Machine-learning estimates for real and hypothetical materials

When a neutral C monovacancy in hexagonal C8NbPa2Ti5U (P6_3/mcm, No. 193) (μ_C at the C-rich limit) is calculated with ML-r2SCAN meta-GGA, the formation energy E_f is 1.95 eV.
We ran ML-r2SCAN+rVV10 on a neutral Se monovacancy in cubic CdRh2Se4 (Fd-3m, No. 227) (μ_Se at the Se-rich limit) and found that its formation energy E_f is 2.74 eV.
When a neutral Mn monovacancy in orthorhombic Al5CrMn6 (Cmmm, No. 65) (μ_Mn at the Mn-rich limit) is calculated with ML-r2SCAN meta-GGA, the formation energy E_f is 1.28 eV.
When a neutral Au monovacancy in orthorhombic AuBiNa2 (Cmcm, No. 63) (μ_Au at the Au-rich limit) is calculated with ML-r2SCAN+rVV10, the formation energy E_f is 1.09 eV.
When a neutral N monovacancy in monoclinic Ca2HfN4Zr (P2/m, No. 10) (μ_N at the N-rich limit) is calculated with ML-r2SCAN meta-GGA, the formation energy E_f is 3.20 eV.
We ran ML-r2SCANh on a neutral I monovacancy in monoclinic I6Pb4Sn2Te3 (C2/m, No. 12) (μ_I at the I-rich limit) and found that its formation energy E_f is 2.49 eV.
We ran ML-r2SCAN meta-GGA on a neutral Y monovacancy in trigonal La4P6Sc3Se3Y2 (P-3m1, No. 164) (μ_Y at the Y-rich limit) and found that its formation energy E_f is 4.20 eV.
We ran ML-r2SCAN meta-GGA on a neutral Pt monovacancy in orthorhombic CaLaPtSi3 (Fmmm, No. 69) (μ_Pt at the Pt-rich limit) and found that its formation energy E_f is 3.17 eV.
We ran ML-r2SCAN+rVV10 on a neutral Ag monovacancy in orthorhombic AgK2Se2Te2V (Fdd2, No. 43) (μ_Ag at the Ag-rich limit) and found that its formation energy E_f is 0.86 eV.
We ran ML-r2SCAN meta-GGA on a neutral N monovacancy in tetragonal C7HN (I4_1/amd, No. 141) (μ_N at the N-rich limit) and found that its formation energy E_f is 3.02 eV.
We ran ML-r2SCAN+U on a neutral O monovacancy in triclinic CrLi5Mn9O20 (P-1, No. 2) (μ_O at the O-rich limit) and found that its formation energy E_f is 2.85 eV.
When a neutral P monovacancy in cubic AlIn3P4 (P-43m, No. 215) (μ_P at the P-rich limit) is calculated with ML-r2SCAN meta-GGA, the formation energy E_f is 3.40 eV.
When a neutral In vacancy in Ba5In4Se4S7 (Imm2) (In-rich) is calculated with ML-r2SCAN+rVV10, the formation energy E_f is 3.54 eV.
We ran ML-r2SCAN meta-GGA on a neutral Lu vacancy in LuPO4 (I41/amd) (Lu-rich) and found that its formation energy E_f is 16.03 eV.
When a neutral N monovacancy in tetragonal Be2GeN4Si (I-4, No. 82) (μ_N at the N-rich limit) is calculated with ML-r2SCAN meta-GGA, the formation energy E_f is 4.90 eV.
We ran ML-r2SCAN meta-GGA on a neutral O monovacancy in triclinic O7P2Pb2 (P-1, No. 2) (μ_O at the O-rich limit) and found that its formation energy E_f is 4.16 eV.
We ran ML-r2SCAN meta-GGA on a neutral O monovacancy in monoclinic Ca3Mn4O12Pa (Pm, No. 6) (μ_O at the O-rich limit) and found that its formation energy E_f is 3.53 eV.
We ran ML-r2SCAN meta-GGA on a neutral O vacancy in Rb3Ba2CeO6 (C2/m) (O-rich) and found that its formation energy E_f is 0.61 eV.
When a neutral Zn vacancy in ZnCr5S8 (I-4m2) (Zn-rich) is calculated with ML-r2SCAN meta-GGA, the formation energy E_f is 2.33 eV.
We ran ML-r2SCAN meta-GGA on a neutral K vacancy in K7Au3Se2 (I4/mmm) (K-rich) and found that its formation energy E_f is 2.16 eV.
We ran ML-r2SCAN meta-GGA on a neutral In vacancy in Sc4FeIn (C2/c) (In-rich) and found that its formation energy E_f is 2.39 eV.
When a neutral Mo monovacancy in rhombohedral Mo3Se4 (R-3, No. 148) (μ_Mo at the Mo-rich limit) is calculated with ML-r2SCAN meta-GGA, the formation energy E_f is 2.41 eV.
We ran ML-r2SCAN+rVV10 on a neutral Pt monovacancy in hexagonal Bi2PtRh2Sn (P6_3/mmc, No. 194) (μ_Pt at the Pt-rich limit) and found that its formation energy E_f is 0.71 eV.
When a neutral Gd monovacancy in trigonal Al8FeGdMo2 (P-3m1, No. 164) (μ_Gd at the Gd-rich limit) is calculated with ML-r2SCAN meta-GGA, the formation energy E_f is 3.29 eV.